Machine-learning estimates, not calculations

lanthanum hexaboride (111) [Pm-3m] on a PdHg(101) [P4/mmm] substrate was studied in ML-estimated r2SCAN+rVV10, where its work of separation equals 1.85 J/m².